Machine-learning estimates, not calculations

| Crystal | Space group | System | Theory | Remark | Result |
|---|---|---|---|---|---|
| c-BN | - | complex of substitutional O on the N site and an interstitial Cl atom at nearest-neighbour separation | ML-predicted HSE06 | - | binding energy for E_F pinned at mid-gap 0.35 eV |
| cubic BAs | F-43m | Al_B-Hf_B pair | estimated HSE06 | - | complex binding energy with E_F at the conduction band's bottom 0.01 eV |
| wurtzite AlN | - | substitutional P on the N site as a nearest neighbour of Y at a site normally held by Al | surrogate HSE06 | shallow levels aren't counted | position of the +1/0 level above the VBM 1.33 eV |
| c-Si | - | Ga occupying one Si site in the first coordination shell of substitutional Pd on the Si site | ML-predicted HSE06 | shallow levels aren't counted | transition level for 0/-1 relative to the VBM 0.78 eV |
| 4H-SiC | P63mc | interstitial Co beside a C_i interstitial | estimated HSE06 | - | binding energy for C_i(0) + Co_i(0) → C_i–Co_i(0) 2.3 eV |
| monoclinic HfO2 | - | Se-on-O substitution as a nearest neighbour of Lu occupying one Hf site | estimated HSE06 | shallow levels aren't counted | ε(+3/+1) above the valence band maximum 1.41 eV |
| GeO2 | P42/mnm | gallium hopping via vacancies, rutile, on Ge's site, paired with a vacancy of Ge, charge -5 | surrogate r2SCAN | - | long-range migration barrier 2.52 eV |
| SiO2 | P3221 | interstitial F diffusion, α-quartz, charge +1 | estimated HSE06 | - | migration energy 1.54 eV |